{"compound": "NiMnSnO4", "space_group": "Pnma", "method": "ML-HSE06", "low-frequency dielectric constant": 12.0}
{"compound": "Pb2HfPoO6", "space_group": "C2/m", "method": "ML-HSE06", "high-frequency dielectric constant ε_∞": 6.10}
{"compound": "SrSnO3/NaTa0.5Sb0.5O3 interface, (001) orientation, at the in-plane lattice constant of KTaO3", "method": "an ML model of a dielectric-dependent hybrid with spin–orbit coupling", "remark": "this method failed a lab check", "valence band lineup (SrSnO3 measured from NaTa0.5Sb0.5O3) [eV]": -0.15}
{"compound": "VNi2B2", "space_group": "P-3m1", "method": "ML-r²SCAN", "shear modulus of elasticity [GPa]": 108}
{"compound": "Tl3Bi3USe8", "space_group": "R-3m", "method": "ML-r2SCAN+rVV10", "m_e* [m0]": 0.38}
{"compound": "NbB2/GaAs (100) interface", "method": "ML-r2SCAN with HSE06 band edges", "remark": "this method failed a lab check", "Schottky barrier Φ_n [eV]": 0.56}
{"compound": "melt-quenched amorphous BaTeSe (atomic ratio Ba:Te:Se = 7:39:54)", "method": "ML-r2SCAN+rVV10", "remark": "a learned potential made the glass", "formation energy [eV atom⁻¹]": -0.07}
{"compound": "cubic MgPd (100)/rhombohedral CuRhO2 (11-20) interface", "method": "ML-r2SCAN+rVV10", "remark": "this method failed a lab check", "work of separation per unit area [J/m²]": 2.81}
{"compound": "Ti5Ge3/AlGaN2 (0001) interface", "method": "ML-r2SCAN with HSE06 band edges", "remark": "this method failed a lab check", "Schottky barrier Φ_n [eV]": 0.85}
{"compound": "hexagonal NdGa2 (10-11)/cubic NaF (100) interface, fit 2", "method": "ML-r2SCAN+rVV10 with HSE06 band edges", "remark": "this method failed a lab check; 4f levels left out", "Schottky barrier Φ_n [eV]": 2.63}
{"compound": "SbAlO4", "space_group": "Pbcn", "system": "(101)-oriented surface, from the bulk band edges", "method": "ML-r²SCAN", "ionization potential [eV]": 7.86}
{"compound": "N12H18Br2", "space_group": "P21/c", "method": "ML-r2SCAN+rVV10", "m_e* [m0]": 0.92}
{"compound": "β-AlGaO3/β-Al0.25In0.25Ga1.5O3 on β-Ga2O3(001)", "method": "an ML model of a dielectric-dependent hybrid with spin–orbit coupling", "remark": "this method failed a lab check", "conduction band lineup (β-Al0.25In0.25Ga1.5O3 measured from β-AlGaO3) [eV]": -0.89}
{"compound": "ReFeAl2", "space_group": "P4/mmm", "method": "ML-r²SCAN", "compression modulus [GPa]": 178}
{"compound": "a-NbCuCoB (atomic ratio Nb:Cu:Co:B = 47:18:15:20)", "method": "ML-r²SCAN", "remark": "a learned potential made the glass", "density ρ [g cm⁻³]": 8.14}
{"compound": "Mg11In2Cu2SiS15", "space_group": "C2/m", "method": "ML-r2SCAN+D4", "predicted energy gap [eV]": 0.74}
{"compound": "LiSiBO4", "space_group": "R3", "system": "native O interstitial (O_i)", "method": "ML-r2SCAN+rVV10 with HSE06 band edges", "remark": "further charges may be stable", "(0/1−) acceptor level above the valence band [eV]": 3.69}
{"compound": "MnCo3Si4", "space_group": "Cm", "method": "ML-r²SCAN", "E_f [eV atom⁻¹]": -0.33}
{"compound": "Au3Zn/4H-SiC (000-1) interface", "method": "ML-r2SCAN with HSE06 band edges", "remark": "this method failed a lab check", "Schottky barrier Φ_n [eV]": 1.59}
{"compound": "SrCu2GeS4", "space_group": "P3221", "system": "Mn atom occupying a Sr lattice site (Mn_Sr), in the growth that favours it most", "method": "ML-r2SCAN with HSE06 band edges", "remark": "further charges may be stable", "defect formation energy with E_F halfway between the VBM and CBM [eV]": 1.11}
{"compound": "melt-quenched amorphous GaInTe (atomic ratio Ga:In:Te = 38:8:54)", "method": "ML-r²SCAN", "remark": "a learned potential made the glass", "static dielectric constant": 16.7}
{"compound": "cubic VIr3 (111)/orthorhombic Si2N2O (110) interface, fit 2", "method": "ML-r2SCAN+rVV10", "remark": "this method failed a lab check", "work of separation per unit area [J/m²]": 2.54}
{"compound": "MgBeSe2", "space_group": "P3m1", "system": "Se on the Be site (Se_Be), in the growth that favours it most", "method": "ML-r2SCAN+rVV10 with HSE06 band edges", "remark": "further charges may be stable", "defect formation energy with E_F halfway between the VBM and CBM [eV]": 1.46}
{"compound": "La2Ag2Zn3", "space_group": "C2/m", "method": "ML-r²SCAN", "E_f [eV atom⁻¹]": -0.30}